Estimates for ideal, clean interfaces

* Fm-3m PbF2(110) on Pa-3 PtAs2(110): ML-predicted r2SCAN+rVV10 work of separation 0.56 J m-2